compound & symmetry & method & result \\
\hline
hexagonal Sc2Ti3Se5O & P-6m2, #187 & ML-r2SCAN meta-GGA & density 5.43 g/cm^3 \\
orthorhombic Cs2TcOCl5 & Cmcm, #63 & ML-HSE06 hybrid DFT & electronic dipole polarizability 25.2 Å³ per formula unit \\